| Compound | Space group | Case | Method | Remark | Result |
|---|---|---|---|---|---|
| Ca(111)–C-terminated Ti3AlC(111) interface | - | - | ML-r2SCAN+rVV10 | this method failed a lab check | W_sep 2.42 J/m2 |
| Mg2O3Zn | Fddd | - | ML-DFT-HSE06 | - | estimated E_gap 4.95 eV |
| H-phase Ti2AlN(0001) on orthorhombic AlInN2(010) [wurtzite (10-10)] | - | - | ML-r2SCAN+rVV10 | this method failed a lab check | W_sep 3.98 J/m2 |
| Bi | R-3m | dilute Sb solute | ML-r2SCAN+rVV10 | - | heat of solution ΔH_sol from the pure element 0.09 eV |